1. LuTi2Ga4 (space group I4/mmm), (001) surface: ML-RPBE E_ads(H) from RPBE -0.2 eV
2. SnSe monolayer in contact with Nb2CS2: ML-r2SCAN+rVV10 with HSE06 band edges (remark: this method failed a lab check) electron injection barrier 1.6 eV
3. Al2O3 (space group R-3c), point defect Ca_Al: ML-DFT-HSE06 (remark: further charges may be stable) (0/1+) level relative to the valence band maximum 0.5 eV
4. glassy ZrSeS (atomic ratio Zr:Se:S = 40:52:8): ML-DFT-r2SCAN (remark: a learned potential made the glass) dielectric constant κ (static) 22
5. MgSbF5 (space group P2_1/c): ML-DFT-r2SCAN r2SCAN high-frequency relative permittivity 2.5
6. Y3Ca2Te4Cl2 (space group P-3m1): ML-r2SCAN+rVV10 modulus of elasticity in shear 19 GPa
7. Nb in Pt at 550 K: ML-DFT-r2SCAN grain-boundary segregation free energy ΔG_seg -0.1 eV
8. V3Rh on Si(110): ML-r2SCAN with HSE06 band edges (remark: this method failed a lab check) electron injection barrier 0.6 eV
9. HgAs2Ir2Au (space group Immm): ML-DFT-r2SCAN bulk modulus B_0 124 GPa
10. GeB3 (space group Imma), (010) facet, from the bulk band edges: ML-DFT-HSE06 valence band maximum below the vacuum level 5.8 eV
11. GdSi on 4H-SiC(0001): ML-DFT-r2SCAN interfacial energy γ 1.9 J/m²
12. ScInSe2 (space group R-3m), (0001) surface, from the bulk band edges: ML-DFT-r2SCAN valence band maximum below the vacuum level 3.6 eV
13. SrMg8Zn15S24 (space group P1), (010) surface: ML-DFT-r2SCAN γ_surf 0.5 J/m²
14. ZnHf4Si3 (space group Pmm2): ML-DFT-r2SCAN modulus of elasticity in shear 96 GPa
15. PdSi on O-terminated diamond(001): ML-r2SCAN with HSE06 band edges (remark: this method failed a lab check) electron injection barrier 3.0 eV
16. HfO2 (space group P21/c), Al on Hf's site: ML-DFT-HSE06 (remark: further charges may be stable) (1−/0) level relative to the valence band maximum 0.9 eV